# Surrogate-model predictions

Zr6Sc6Zn6Sn4O35 (space group C2/c) / ML-r2SCAN / hole effective mass along the c axis: 3.7 m_0
LiCaPuO5 (space group C2/c) / ML-r2SCAN / hole effective mass along the c axis: 1.87 m_0
C2H6ZnO6 (space group Pbca) / ML-r2SCAN+rVV10 / hole effective mass along the c axis: 6.6 m_0
Zn6Mg5O15 (space group R32) / ML-r2SCAN+U / hole effective mass along the c axis: 4.5 m_0
PbBi2Te4 (space group C2/c) / ML-r2SCAN+rVV10 / hole effective mass along the c axis: 0.43 m_0
CsBiMoSe5 (space group P1) / ML-r2SCAN / hole effective mass along the c axis: 2.39 m_0
CuBeP2Se7 (space group P2_1/c) / ML-r2SCAN+U / hole effective mass along the c axis: 2.97 m_0
Sc3Bi3PbSe5S5 (space group R-3m) / ML-r2SCAN+rVV10 / hole effective mass along the c axis: 0.86 m_0
Ba5Al3InTe4S7 (space group C2/c) / ML-r2SCAN+rVV10 / hole effective mass along the c axis: 0.91 m_0
CuFeLuO4 (space group Aea2) / ML-r2SCAN+U / hole effective mass along the c axis: 5.0 m_0
Cs4Rb2Cd3Sn3Te12 (space group R3) / ML-r2SCAN+rVV10 / hole effective mass along the c axis: 2.07 m_0
scheelite-type NaLaW2O8 (space group I-4) / ML-r2SCAN / hole effective mass along the c axis: 10.4 m_0
Ca5In6O14 (space group Cmc2_1) / ML-r2SCAN / hole effective mass along the c axis: 5.6 m_0
MgU2CuO8 (space group P3) / ML-r2SCAN+U / hole effective mass along the c axis: 5.7 m_0
HgRuF6 (space group R-3) / ML-r2SCAN / hole effective mass along the c axis: 5.5 m_0
ordered Ga0.875Al0.125P (space group Pban) / ML-r2SCAN+rVV10 / hole effective mass along the c axis: 0.92 m_0
TlNiZrSe2S (space group C2/c) / ML-r2SCAN / hole effective mass along the c axis: 1.72 m_0
Mg2Sb2O7 (space group Imma) / ML-r2SCAN / hole effective mass along the c axis: 3.1 m_0
SrSn2BF14 (space group Cmcm) / ML-r2SCAN / hole effective mass along the c axis: 10.8 m_0
Sb2Te3 (space group Fdd2) / ML-r2SCAN+rVV10 / hole effective mass along the c axis: 0.36 m_0
Ca4Hf3O10 (space group Cmce) / ML-r2SCAN / hole effective mass along the c axis: 2.91 m_0
RbNaF2 (space group R-3m) / ML-r2SCAN / hole effective mass along the c axis: 7.3 m_0
RbZnRhF6 (space group P42nm) / ML-r2SCAN+U / hole effective mass along the c axis: 29.6 m_0
Li2CaZrF8 (space group I-4) / ML-r2SCAN / hole effective mass along the c axis: 15.1 m_0
ZrTl6Mo2Pb3Se12 (space group P-1) / ML-r2SCAN+rVV10 / hole effective mass along the c axis: 1.12 m_0
ZnBeSe2 (space group Pna2_1) / ML-r2SCAN+rVV10 / hole effective mass along the c axis: 1.23 m_0
Ba3Mn2Si4O14 (space group C2/c) / ML-r2SCAN+U / hole effective mass along the c axis: 5.6 m_0
Li5Sc5Si4N12 (space group P-4b2) / ML-r2SCAN / hole effective mass along the c axis: 2.43 m_0
NaAs (space group I4_1md) / ML-r2SCAN+rVV10 / hole effective mass along the c axis: 1.02 m_0
SrTi3Tl2Te3O7 (space group P3m1) / ML-r2SCAN / hole effective mass along the c axis: 9.1 m_0
Cs2Li2TbTh2SCl13 (space group P-1) / ML-r2SCAN+rVV10 / hole effective mass along the c axis: 8.1 m_0
ordered Cs0.5K0.5OH (space group I-4) / ML-r2SCAN / hole effective mass along the c axis: 8.1 m_0